Machine-learning estimates, not calculations

Task: estimate the surrogate r2SCAN+rVV10 result for a monoclinic MoO2(100)/TiSi2(010) [Fddd] junction.
Answer: work of separation per unit area 1.78 J/m²

Q: What does surrogate r2SCAN+rVV10 give for TiAl(101) on top of HfGeO4(001) (remark: this method failed a lab check: a work of adhesion's change between two substrates)?
A: The interface separation energy is 2.82 J/m².